# Machine-learning estimates for real and hypothetical materials

With ML-r2SCAN+rVV10, we obtain for a film of rhombohedral bismuth(01-12) on cubic ScPtSb(110) (remark: this method failed a lab check) a separation work of 1.07 J/m^2.

With ML-r2SCAN+rVV10, we obtain for a film of rhombohedral RbLaO2(10-14) on orthorhombic ruthenium diphosphide (101) (remark: this method failed a lab check) a separation work of 1.06 J/m^2.

Calculations on Pnma SrHfO3(001) on I4/mmm BaO2(110) with ML-r2SCAN+rVV10 (remark: this method failed a lab check) yield a separation work of 1.00 J/m^2.

Calculations on Fm-3m Ca(111) on P41212 TeO2(101) with ML-r2SCAN+rVV10 (remark: this method failed a lab check) yield a separation work of 4.85 J/m^2.

Calculations on Pm-3m KMgF3(110) on I4/mcm RbN3(101) with ML-r2SCAN+rVV10 (remark: this method failed a lab check) yield a separation work of 0.64 J/m^2.

With ML-r2SCAN+rVV10, we obtain for a film of cubic LaZn(111) on tetragonal magnesium silicon arsenide (100) (remark: this method failed a lab check) a separation work of 2.33 J/m^2.

Calculations on a film of hexagonal hafnium diboride (10-11) on body-centered tetragonal protactinium(101) with ML-r2SCAN+rVV10 (remark: this method failed a lab check) yield a separation work of 3.69 J/m^2.

Calculations on a film of hexagonal Ta4AlC3(0001) on trigonal germanium dioxide (10-10) with ML-r2SCAN+rVV10 (remark: this method failed a lab check) yield a separation work of 3.79 J/m^2.

With ML-r2SCAN+rVV10, we obtain for a film of fcc copper(100) on α-SrTa2O6(101) (remark: this method failed a lab check) a separation work of 0.82 J/m^2.

Calculations on a film of wolframite-type indium niobate (010) on tetragonal Ca4As2O(001), lattice match 2 with ML-r2SCAN+rVV10 (remark: this method failed a lab check) yield a separation work of 1.30 J/m^2.

Calculations on a film of cubic iron monosilicide (110) on tetragonal tin dioxide (110) with ML-r2SCAN+rVV10 (remark: this method failed a lab check) yield a separation work of 1.94 J/m^2.

With ML-r2SCAN+rVV10, we obtain for a film of 3R-CuCrO2(1-102) on rhombohedral CaPdF6(12-32) (remark: this method failed a lab check) a separation work of 1.64 J/m^2.

Calculations on P41212 Ti5Si4(001) on Pnnm FeP2(010) with ML-r2SCAN+rVV10 (remark: this method failed a lab check) yield a separation work of 3.03 J/m^2.

With ML-r2SCAN+rVV10, we obtain for a film of rhombohedral nickel(II) sulfide (10-11) on orthorhombic lanthanum yttrium oxide (110) (remark: this method failed a lab check) a separation work of 1.20 J/m^2.

Calculations on P63/mmc V2AlC(0001) on Pnna GeAsSe(001) with ML-r2SCAN+rVV10 (remark: this method failed a lab check) yield a separation work of 2.64 J/m^2.

Calculations on a film of B1 magnesium oxide (100) on C11b TaNi2(001) with ML-r2SCAN+rVV10 (remark: this method failed a lab check) yield a separation work of 1.44 J/m^2.

Calculations on Fm-3m PrN(100) on C2/c Ta2O5(100) with ML-r2SCAN+rVV10 (remark: this method failed a lab check) yield a separation work of 1.31 J/m^2.

With ML-r2SCAN+rVV10, we obtain for P63/mmc Pm(0001) on I4/mmm TiH2(112), fit 3 (remark: this method failed a lab check) a separation work of 2.30 J/m^2.

Calculations on Pm-3m SrHg(100) on R-3 MgTiO3(10-14) with ML-r2SCAN+rVV10 (remark: this method failed a lab check) yield a separation work of 1.03 J/m^2.

With ML-r2SCAN+rVV10, we obtain for Imma BaAg2(011) on F-43m GaSb(100) (remark: this method failed a lab check) a separation work of 1.31 J/m^2.

Calculations on a film of rhombohedral KNdS2(10-14) on orthorhombic silicon diselenide (010), lattice match 2 with ML-r2SCAN+rVV10 (remark: this method failed a lab check) yield a separation work of 0.25 J/m^2.

With ML-r2SCAN+rVV10, we obtain for a film of cubic scandium monoselenide (100) on tetragonal bismuth oxybromide (001) (remark: this method failed a lab check) a separation work of 0.43 J/m^2.

With ML-r2SCAN+rVV10, we obtain for Pm-3m TlBr(110) on P-3m1 Cs2PtC2(11-20) (remark: this method failed a lab check) a separation work of 0.53 J/m^2.

With ML-r2SCAN+rVV10, we obtain for a film of layered lithium niobite (0001) on orthorhombic ruthenium diantimonide (101) (remark: this method failed a lab check) a separation work of 0.86 J/m^2.